Rough figures, taken from calculations and perturbed at random.

The entry for Cd in the Al matrix (T = 500 K) records the approximate DFT-r2SCAN segregation energy at the deepest site as -0.6 eV.
Note on Zr in the Pt matrix (T = 850 K): segregation energy at the deepest site with approximate DFT-r2SCAN is about -0.4 eV.
Result for Sc in the Au matrix (T = 750 K), approximate DFT-r2SCAN level, segregation energy at the deepest site: about 0.00 eV.
We report the approximate DFT-r2SCAN segregation energy at the deepest site for Pd in Pt at 650 K as about 0.20 eV.
In the case of Ge in the Ti matrix (T = 850 K), the segregation energy at the deepest site from approximate DFT-r2SCAN is about 0.30 eV.
According to approximate DFT-r2SCAN, the segregation energy at the deepest site for Te in the Au matrix (T = 700 K) equals -0.43 eV.
The segregation energy at the deepest site that approximate DFT-r2SCAN assigns to Sr in an hcp Co matrix (T = 800 K) is about -1.42 eV.
The value we adopt for the approximate DFT-r2SCAN segregation energy at the deepest site of Au in Ni at 400 K is -0.97 eV.
Question: For Pt in the Cu matrix (T = 500 K), what is the segregation energy at the deepest site in approximate DFT-r2SCAN? Answer: -0.4 eV.
Note on La in the Mo matrix (T = 900 K): segregation energy at the deepest site with approximate DFT-r2SCAN is -2.51 eV.
Estimated segregation energy at the deepest site for Cl in the W matrix (T = 600 K) (approximate DFT-r2SCAN): about -3.28 eV.
